Estimates for ideal, clean interfaces

* orthorhombic SrBi2Ta2O9 (100)/cubic MgAl2O4 (110) interface: ML-predicted r2SCAN+rVV10 work of separation 2.11 J/m²
* cubic AcH2 (110)/hexagonal Sr (0001) interface: ML-predicted r2SCAN+rVV10 work of separation 0.87 J/m²